Machine-learning estimates for materials that may not exist.

At the ML-r²SCAN+rVV10 level, AgMg₂InS₄ (space group I4̄2m) shows a m_e* of 0.255 m₀. At the ML-r²SCAN+rVV10 level, Li₃Ga₈AgTe₆Se₈ (space group P1) shows a m_e* of 0.224 m₀. At the ML-HSE06 + spin-orbit coupling level, the Al₀.₆₂₅Ga₀.₃₇₅As₀.₃₁₂₅P₀.₆₈₇₅–GaAs heterointerface, strained to GaAs (001) (remark: this method failed a lab check) shows a VBO (first layer − the second layer) of -0.57 eV. According to ML-HSE06, on the structure from r²SCAN, Ba₇ThZr₁₀O₂₉ (space group R3̄) has an electronic contribution to the relative permittivity at the HSE06 level of 4.16. According to ML-r2SCAN, crystalline AlRu in contact with a-Al₂O₃ (remark: a learned potential made the glass) has a work per unit area to separate the interface without relaxation of 2.10 J m-2. At the ML-r2SCAN level, amorphous Co59Fe25B16 (remark: a learned potential made the glass; the modulus is about 15% above a fully relaxed glass's) shows a Young's modulus of 171 GPa. According to ML-DD-RSH-CAM with spin-orbit coupling, BaLi₃Er₃W₆O₂₆ (space group P1) (remark: 4f levels left out) has a predicted energy band gap of 6.41 eV. At the ML-r2SCAN level, the (10-11) surface of Sn2Te3 (space group R-3m) shows a surface formation energy of 0.20 J m-2. At the ML-HSE06 + spin-orbit coupling level, InAs/In0.875Al0.125As0.6875P0.3125 on In0.125Al0.875As(001) (remark: this method failed a lab check) shows a CBO (second layer − the first layer) of 0.33 eV. According to an ML model of a learned potential, glassy Si-Al-Y-O-N (cation ratio Si:Al:Y = 46:37:17, N/(N+O) = 0.1) has a ρ of 3.09 g/cm^3. According to ML-HSE06 + spin-orbit coupling, the In₀.₅Ga₀.₅As–Si₀.₇₁₈₇₅Ge₀.₂₈₁₂₅ heterointerface, strained to Si₀.₀₃Ge₀.₉₇ (110) (remark: this method failed a lab check) has a CBO (second layer − the first layer) of 0.04 eV. According to ML-r²SCAN+rVV10, orthorhombic TiSi(210) grown on Si₂Ta₂O(110) (Cmc2₁) (remark: this method failed a lab check) has an interfacial work of separation of 2.51 J m-2. At the ML-DD-RSH-CAM level, S on the Cr site in chromium sesquisulfide (space group P2₁/m) (remark: further charges may be stable) shows a charge-state transition level (+1/0) referenced to the VBM of 0.65 eV. According to ML-r²SCAN+rVV10 with HSE06 band edges, the cubic GaP(110)/post-perovskite CaPtO₃(110) heterojunction has a VBO (film − the substrate) of 0.14 eV. According to ML-r²SCAN with hybrid band edges, a-Zr₀.₆Ti₀.₄O₂ in contact with 4H-SiC (remark: a learned potential made the glass; this method failed a lab check) has an electron barrier height of -0.12 eV. According to ML-r2SCAN, ErS on GaP(110) has an interfacial energy of 0.36 J m-2. At the ML-r²SCAN+rVV10 with HSE06 band edges level, Pt(001) on CaTiO3(100) (orthorhombic perovskite structure) shows a φ_Bn of 0.71 eV. According to ML-r2SCAN, Y₆Cu₂BC (space group Fm3̄m) has a shear modulus of 46.4 GPa. At the ML-r2SCAN level, HfSc₄Ti₃Ga₃Si (space group Cmc2₁) shows a predicted energy band gap of 0.00 eV. According to ML-r2SCAN, NbCrFeBi (space group F4̄3m) has a shear modulus of 51 GPa. At the ML-r²SCAN with HSE06 band edges level, P on Si's site in Ag2MgSiSe3S (space group Cm) (in the growth that favours it most) (remark: further charges may be stable) shows a formation energy (E_F = E_g/2) of 1.24 eV. At the ML-r2SCAN level, the (101) face of potassium orthogermanate (space group P1̄) (from the bulk band edges) shows an ionization potential (IP) of 3.38 eV. According to ML-r²SCAN+rVV10, InGaNi₂BiSe₆ (space group I4̄) has a directionally averaged lattice thermal conductivity κ_l at 300 K for a monoisotopic composition (Peierls–Boltzmann equation, r2SCAN) of 1.13 W/m·K. According to ML-r²SCAN+rVV10, PbScKN6 (space group P-1) has an effective hole mass of 1.74 m₀. At the ML-r²SCAN+rVV10 with HSE06 band edges level, P-3m1 Nd2O2S(01-11) on Pm-3m BaSnO3(100), fit 2 (remark: 4f levels left out) shows a VBO (film − the substrate) of 1.25 eV. At the ML-r2SCAN level, Ca5Ag3 on CdZnTe2(110) shows an interfacial energy of -2.06 J m-2. At the ML-r²SCAN+rVV10 level, Ac₄Si₂PO₈Cl (space group P2₁/m) shows a shear modulus of 44.5 GPa. At the ML-r²SCAN+rVV10 with HSE06 band edges level, N replacing Se in AgScP₂Se₆ (space group P3̄1c) (remark: further charges may be stable) shows a charge-state transition level (0/-1) referenced to the VBM of 0.35 eV. At the ML-HSE06 level, Cs₂KBiH₆ (space group Fm3̄m) shows a predicted energy band gap of 3.15 eV. According to ML-r2SCAN, the (001) face of Be₂V₃O₉ (space group P2₁) has an ionization potential (IP) of 6.52 eV. According to ML-r²SCAN with HSE06 band edges, Pd3Pb on InP(001) (remark: this method failed a lab check) has a φ_Bn of 0.41 eV. According to ML-r²SCAN with HSE06's shift, amorphous Si70Ge20Li10 oxide (remark: a learned potential made the glass; this method failed a lab check) has a predicted E_g (Tauc) of 5.85 eV.